Estimated by a model fitted to DFT

I4/mmm Ba2PbO4(112) on P63/mmc LiO(0001)
functional: surrogate r²SCAN+rVV10
work of separation W_sep: 0.8 J/m2

tetragonal Cr5B3(101)/tetragonal InGaP2(112) [zincblende (110)] interface
functional: surrogate r²SCAN+rVV10
remark: this method failed a lab check: work of separation
work of separation W_sep: 2.8 J/m2

cubic zirconium nitride (100)/hafnium oxide (010) (Pbca) interface
functional: surrogate r²SCAN+rVV10
remark: this method failed a lab check: work of separation
work of separation W_sep: 2 J/m2

body-centered cubic tungsten(110)/post-perovskite CaPtO3(110) interface
functional: surrogate r²SCAN+rVV10
remark: this method failed a lab check: work of separation
work of separation W_sep: 4.4 J/m2

trigonal dititanium oxide (0001)/hexagonal Pt2B(0001) interface
functional: surrogate r²SCAN+rVV10
work of separation W_sep: 6 J/m2

tetragonal tin monoxide (001)/hexagonal lanthanum fluoride selenide (10-10) interface
functional: surrogate r²SCAN+rVV10
work of separation W_sep: 0.3 J/m2

L12 ThRh3(100)/hexagonal yttrium fluorosulfide (10-10) interface
functional: surrogate r²SCAN+rVV10
remark: this method failed a lab check: work of separation
work of separation W_sep: 1.9 J/m2

hexagonal SrAgP(10-10)/tetragonal Cu2CdSiTe4(001) interface
functional: surrogate r²SCAN+rVV10
work of separation W_sep: 0.8 J/m2

cubic ytterbium(111)/cubic LaRh2(100) interface
functional: surrogate r²SCAN+rVV10
work of separation W_sep: 2.5 J/m2

hexagonal yttrium diboride (10-11)/monoclinic molybdenum dioxide (010) interface
functional: surrogate r²SCAN+rVV10
work of separation W_sep: 2.4 J/m2

F-43m CdS(110) on I-42m Cu2ZnSiTe4(110)
functional: surrogate r²SCAN+rVV10
work of separation W_sep: 0.7 J/m2

iridium(001) on a niobium pentoxide (110) substrate
functional: surrogate r²SCAN+rVV10
remark: this method failed a lab check: a work of adhesion's change between two substrates
work of separation W_sep: 1.4 J/m2